compound & method & remark & electron barrier from the first layer into the second [eV] \\
\hline
interface of β-Ga$_2$O$_3$ with β-Al$_{0.25}$Ga$_{1.75}$O$_3$ on β-In$_{0.25}$Ga$_{1.75}$O$_3$(010) & an ML model of a dielectric-dependent hybrid + spin-orbit coupling & this method failed a lab check & 0.2 \\
interface of BaHf$_{0.5}$Ti$_{0.5}$O$_3$ with Ba$_{0.5}$Pb$_{0.5}$SnO$_3$ on LaScO$_3$(001) & an ML model of a dielectric-dependent hybrid + spin-orbit coupling & this method failed a lab check & -1.1 \\
interface of La$_{0.5}$Y$_{0.5}$InO$_3$ with La$_{0.5}$Y$_{0.5}$ScO$_3$ on YInO$_3$(001) & an ML model of a dielectric-dependent hybrid + spin-orbit coupling & this method failed a lab check & 1.3 \\
β-Al0.25In0.25Ga1.5O3/β-Al1.25Ga0.75O3 on β-Ga2O3(−201) & an ML model of a dielectric-dependent hybrid + spin-orbit coupling & this method failed a lab check & 0.9 \\
interface of SrTiO$_3$ with LaAl$_{0.25}$Sc$_{0.75}$O$_3$ on SrTiO$_3$(001) & an ML model of a dielectric-dependent hybrid + spin-orbit coupling & this method failed a lab check & 2.7 \\
interface of β-Al$_{0.5}$In$_{0.25}$Ga$_{1.25}$O$_3$ with β-Al$_{1.5}$In$_{0.5}$O$_3$ on β-Ga$_2$O$_3$(010) & an ML model of a dielectric-dependent hybrid + spin-orbit coupling & this method failed a lab check & 0.6 \\
interface of BiScO$_3$ with SrHfO$_3$ on K$_{0.5}$Ag$_{0.5}$SbO$_3$(001) & an ML model of a dielectric-dependent hybrid + spin-orbit coupling & this method failed a lab check & 1.5 \\
interface of KNb$_{0.25}$Sb$_{0.75}$O$_3$ with CaHf$_{0.25}$Sn$_{0.75}$O$_3$ on Ba$_{0.5}$Pb$_{0.5}$TiO$_3$(001) & an ML model of a dielectric-dependent hybrid + spin-orbit coupling & this method failed a lab check & 2.4 \\
LaScO3/Ba0.5Ca0.5HfO3 on LaGa0.5Sc0.5O3(001) & an ML model of a dielectric-dependent hybrid + spin-orbit coupling & this method failed a lab check & -0.8 \\
interface of PbZr$_{0.25}$Sn$_{0.75}$O$_3$ with SrTiO$_3$ on AgTaO$_3$(001) & an ML model of a dielectric-dependent hybrid + spin-orbit coupling & this method failed a lab check & -0.4 \\
interface of β-In$_{0.5}$Ga$_{1.5}$O$_3$ with β-Al$_{0.5}$Ga$_{1.5}$O$_3$ on β-Al$_{1.25}$In$_{0.25}$Ga$_{0.5}$O$_3$($\bar{2}$01) & an ML model of a dielectric-dependent hybrid + spin-orbit coupling & this method failed a lab check & 0.6 \\
interface of KTaO$_3$ with PbZrO$_3$ on BaSn$_{0.5}$Ge$_{0.5}$O$_3$(001) & an ML model of a dielectric-dependent hybrid + spin-orbit coupling & this method failed a lab check & 0.6 \\
interface of NaTa$_{0.25}$Sb$_{0.75}$O$_3$ with NaSbO$_3$ on SrTiO$_3$(001) & an ML model of a dielectric-dependent hybrid + spin-orbit coupling & this method failed a lab check & -1.2 \\
interface of Ba$_{0.5}$Pb$_{0.5}$SnO$_3$ with Sr$_{0.5}$Ca$_{0.5}$Zr$_{0.75}$Ti$_{0.25}$O$_3$ on Ba$_{0.5}$Pb$_{0.5}$TiO$_3$(001) & an ML model of a dielectric-dependent hybrid + spin-orbit coupling & this method failed a lab check & 1.3 \\
interface of K$_{0.5}$Na$_{0.5}$NbO$_3$ with SrSn$_{0.25}$Ti$_{0.75}$O$_3$ on SrTiO$_3$(001) & an ML model of a dielectric-dependent hybrid + spin-orbit coupling & this method failed a lab check & 0.7 \\
interface of β-Al$_{0.5}$In$_{0.25}$Ga$_{1.25}$O$_3$ with β-AlGaO$_3$ on β-Al$_{0.75}$In$_{0.25}$GaO$_3$(001) & an ML model of a dielectric-dependent hybrid + spin-orbit coupling & this method failed a lab check & 0.7 \\